glassy S-Si-Ge (20 at.% Si and 20 at.% Ge, balance S) / ML-r2SCAN+D3 (remark: a learned potential made the glass) / estimated E_g excluding tail states: 2.39 eV
amorphous Be₀.₈Si₀.₂O₁.₂ gate dielectric on InGaAs₂ / ML-r2SCAN with hybrid band edges (remark: a learned potential made the glass; this method failed a lab check) / conduction-edge offset (insulator relative to the semiconductor): 4.19 eV
KMnSiTe₄Pd (P2₁3) / ML-r2SCAN+rVV10 / ΔH_f: -0.47 eV atom⁻¹
ordered Cd₀.₅Zn₀.₅Te₀.₂₅Se₀.₇₅ (C2), Li substitutional on Zn / an ML model of the study of a defect (r2SCAN+rVV10, against HSE06's band edges, with one trapped carrier's self-interaction removed) (remark: further charges may be stable) / E_f(defect) at E_F = (E_V + E_C)/2 for the most favorable chemical potentials: 0.25 eV